Estimated by a model fitted to DFT

monoclinic Pt₃Si(101̄)/tetragonal IrO₂(100) by ML-predicted r²SCAN+rVV10 -> ideal work of separation 2.59 J/m²
monoclinic NbAs₂(201̄)/cubic LuN(100) by ML-predicted r²SCAN+rVV10 (remark: this method failed a lab check: work of separation) -> ideal work of separation 1.31 J/m²